# A fitted model's guesses (not simulated directly)

Crystal  Functional  Remark  Energy of formation per atom [eV per atom]
amorphous Te0.79As0.21  ML-r²SCAN+D3  a learned potential made the glass  0.12
amorphous Te0.55Si0.22As0.15Se0.08  ML-r²SCAN+D3  a learned potential made the glass  0.02
amorphous Ge17Si5Se30Ba48  ML-r²SCAN+D3  a learned potential made the glass  -1.42
amorphous S0.67Sb0.27P0.06  ML-r²SCAN+D3  a learned potential made the glass  -0.19
amorphous silicon lanthanum oxynitride (Si0.98La0.02O1.447N0.362)  ML-r2SCAN meta-GGA  a learned potential made the glass  -2.48
amorphous Se0.66Ge0.18Si0.16  ML-r²SCAN+D3  a learned potential made the glass  -0.28
amorphous silicon aluminum yttrium oxynitride (Si0.55Al0.39Y0.06O0.888N0.592)  ML-r2SCAN meta-GGA  a learned potential made the glass  -2.23
amorphous S0.54Ge0.29Se0.17  ML-r²SCAN+D3  a learned potential made the glass  -0.21